Values estimated by a neural network for materials that may not exist:

With an ML model of a dielectric-dependent hybrid with spin–orbit coupling, we obtain for LaInO3/BaZrO3 on KNb0.5Sb0.5O3(001) (remark: this method failed a lab check) an electron barrier from the first layer into the second of -0.3 eV.
With ML-r2SCAN+rVV10, we obtain for a-(SiO<sub>2</sub>)<sub>0.794</sub>(GeO<sub>2</sub>)<sub>0.148</sub>(B<sub>2</sub>O<sub>3</sub>)<sub>0.032</sub>(La<sub>2</sub>O<sub>3</sub>)<sub>0.026</sub> (remark: a learned potential made the glass) a formation energy of -2.8 eV/atom.
Calculations on P-3m1 Ta2C(0001) on Im-3m W(110) with ML-r2SCAN+rVV10 (remark: this method failed a lab check) yield a work of separation of 6.2 J/m².
Calculations on AcIr<sub>2</sub>Si<sub>2</sub> in P2<sub>1</sub>/c with ML-r2SCAN yield a plasma frequency of 2.4 eV.